- SiO2 (10-10) (P3221)/Co2MnGe (110) (Fm-3m) interface: ML-r2SCAN+rVV10 (remark: this method failed a lab check) separation work 2.54 J/m²
- P42/mnm V8N(210) on Fm-3m BaS(100): ML-r2SCAN+rVV10 (remark: this method failed a lab check) separation work 1.44 J/m²
- Cmcm Sr3Sn2O7(100) on R-3c InF3(0001): ML-r2SCAN+rVV10 (remark: this method failed a lab check) separation work 1.24 J/m²
- Cu3Ge (100) (Pmmn)/Na2S (111) (Fm-3m) interface: ML-r2SCAN+rVV10 (remark: this method failed a lab check) separation work 0.43 J/m²
- Rb2S3 (010) (Cmc21)/CoAl2O4 (111) (Fd-3m) interface: ML-r2SCAN+rVV10 (remark: this method failed a lab check) separation work 1.03 J/m²
- Tl (10-11) (P63/mmc)/SrMg2N2 (0001) (P-3m1) interface: ML-r2SCAN+rVV10 (remark: this method failed a lab check) separation work 0.75 J/m²
- CaSe (100) (Fm-3m)/CuMnAs (100) (P4/nmm) interface: ML-r2SCAN+rVV10 (remark: this method failed a lab check) separation work 0.85 J/m²
- Pt2Ge (11-21) (P-62m)/BN (110) (F-43m) interface: ML-r2SCAN+rVV10 (remark: this method failed a lab check) separation work 1.20 J/m²
- Fm-3m SrO(100) on Pm-3m BaSnO3(100), fit 2: ML-r2SCAN+rVV10 (remark: this method failed a lab check) separation work 1.48 J/m²
- R3m MoS2(0001) on I4/mmm WSi2(110): ML-r2SCAN+rVV10 (remark: this method failed a lab check) separation work 0.83 J/m²
- I4/mcm V5Si3(110) on Pca21 HfO2(100): ML-r2SCAN+rVV10 (remark: this method failed a lab check) separation work 2.46 J/m²
- Cu (100) (Fm-3m)/SiO2 (01-11) (P3221) interface: ML-r2SCAN+rVV10 (remark: this method failed a lab check) separation work 1.27 J/m²
- YCu5 (10-10) (P6/mmm)/CuInS2 (101) (I-42d) interface: ML-r2SCAN+rVV10 (remark: this method failed a lab check) separation work 2.19 J/m²
- Cmcm VB(010) on Fm-3m La(100), fit 2: ML-r2SCAN+rVV10 (remark: this method failed a lab check) separation work 2.92 J/m²
- BeO (10-10) (P63mc)/CuAlTe2 (103) (I-42d) interface: ML-r2SCAN+rVV10 (remark: this method failed a lab check) separation work 0.47 J/m²
- Bi (0001) (R-3m)/Zn2SnO4 (101) (Imma) [spinel (111)] interface: ML-r2SCAN+rVV10 (remark: this method failed a lab check) separation work 0.88 J/m²